Predictions of a model fitted to DFT for materials that may not exist:

When monoclinic Y9Sc3Ti2Mn2Se24 (Pc) is calculated with ML-r2SCAN+rVV10 (remark: without LO-TO splitting), the maximum zone-center phonon frequency (no LO-TO splitting) is 292 cm-1.
When Cu2SrSiTe3S (Cm) is calculated with ML-r2SCAN meta-GGA (remark: without LO-TO splitting), the maximum zone-center phonon frequency (no LO-TO splitting) is 462 cm-1.
We ran ML-r2SCAN+rVV10 on orthorhombic AcLuH4Br2O4 (Pnma) (remark: without LO-TO splitting) and found that its maximum zone-center phonon frequency (no LO-TO splitting) is 3775 cm-1.
We ran ML-r2SCAN+rVV10 on orthorhombic ZnInAlO4 (C222_1) (remark: without LO-TO splitting) and found that its maximum zone-center phonon frequency (no LO-TO splitting) is 778 cm-1.
We ran ML-r2SCAN+rVV10 on SrCdO2 (R-3m) (remark: without LO-TO splitting) and found that its maximum zone-center phonon frequency (no LO-TO splitting) is 454 cm-1.
When RbPb2Br5 (I4/mcm) is calculated with ML-r2SCAN+rVV10 (remark: without LO-TO splitting), the maximum zone-center phonon frequency (no LO-TO splitting) is 147 cm-1.
When tetragonal Cr3In2GaSn3O18 (P4_2nm) is calculated with ML-r2SCAN+U (remark: without LO-TO splitting), the maximum zone-center phonon frequency (no LO-TO splitting) is 791 cm-1.
When B27As25N2 (Pbcn) is calculated with ML-r2SCAN meta-GGA (remark: without LO-TO splitting), the maximum zone-center phonon frequency (no LO-TO splitting) is 1020 cm-1.